Estimates for ideal, clean interfaces

Within ML-predicted r2SCAN+rVV10, F-43m InSb(110) on R-3c GaBO3(10-11) is found to have a work of separation per unit area of 0.4 J/m^2. Within ML-predicted r2SCAN+rVV10, orthorhombic PtSi(100) deposited on body-centered cubic Nb(110) is found to have a work of separation per unit area of 4 J/m^2. Sr(111)/Nb-terminated NbB2(0001) (aluminium diboride type) was studied in ML-predicted r2SCAN+rVV10 (remark: this method has passed no lab check, and failed one on pairs that react), where its interface separation energy equals 1.9 J/m^2. cubic Co2MnSi(110) deposited on CsCl-type PrMg(110) was studied in ML-predicted r2SCAN+rVV10, where its work of separation per unit area equals 3.1 J/m^2. I4/mcm Hf2Si(001) on Pm-3m CsPbF3(100) was studied in ML-predicted r2SCAN+rVV10 (remark: this method failed a lab check: work of separation), where its work of separation per unit area equals 2.3 J/m^2. trigonal Ti2O(0001) deposited on hexagonal Tm(0001) was studied in ML-predicted r2SCAN+rVV10, where its work of separation per unit area equals 3.6 J/m^2. monoclinic CuAl(11-2) deposited on hexagonal WC(10-10) was studied in ML-predicted r2SCAN+rVV10, where its work of separation per unit area equals 3.1 J/m^2. Within ML-predicted r2SCAN+rVV10, P-3m1 Ta2C(01-11) on Pm-3m ScRh3(111) is found to have a work of separation per unit area of 4.2 J/m^2. Within ML-predicted r2SCAN+rVV10, cubic PrB6(111) deposited on TaN(10-10) [P-6m2] is found to have a work of separation per unit area of 1.5 J/m^2. face-centered cubic Pb(100) deposited on cubic Nb3Pt(110) was studied in ML-predicted r2SCAN+rVV10, where its work of separation per unit area equals 2.5 J/m^2. trigonal Ni2In3(0001) deposited on rhombohedral RbLaS2(0001) was studied in ML-predicted r2SCAN+rVV10 (remark: this method failed a lab check: work of separation), where its work of separation per unit area equals 0.3 J/m^2. Al(111)/TaN(10−10) (tungsten carbide structure) was studied in ML-predicted r2SCAN+rVV10 (remark: this method has passed no lab check, and failed one on pairs that react), where its interface separation energy equals 1.8 J/m^2. Within ML-predicted r2SCAN+rVV10, orthorhombic MoP2(010) deposited on cubic CsPbF3(100) (remark: this method failed a lab check: work of separation) is found to have a work of separation per unit area of 0.4 J/m^2. FeB-type ZrGe(110) deposited on cubic InP(100) was studied in ML-predicted r2SCAN+rVV10 (remark: this method failed a lab check: work of separation), where its work of separation per unit area equals 2 J/m^2. Within ML-predicted r2SCAN+rVV10, TiN(001)/MoC(10−11) (tungsten carbide type) (remark: this method has passed no lab check, and failed one on pairs that react) is found to have an interface separation energy of 2.4 J/m^2. Pbcm CaNb2O4(010) on R-3m CuInO2(01-12) was studied in ML-predicted r2SCAN+rVV10, where its work of separation per unit area equals 1.3 J/m^2.